Crystal; Space group; Functional; Predicted band gap [eV]
monoclinic Nb₂Se₂S; P2₁/m; ML-HSE06; 0.0
Sr2CaBi6Pd3O18; Pca21; ML-HSE06; 1.7
RbCu; P-43n; ML-HSE06; 1.1
triclinic Yb-Ga-Re-Ir compound YbGa₃Re₂Ir₃; P-1; ML-HSE06; 0.0
rhombohedral AuGeAs; R3m; ML-HSE06+D3; 0.9
monoclinic LiNO₂·H₂O; P2₁/c; ML-HSE06; 4.8
hexagonal Ni₂SbTe; P-6m2; ML-HSE06; 0.0
V6MoSe14; P63/m; ML-HSE06 with spin-orbit coupling; 0.4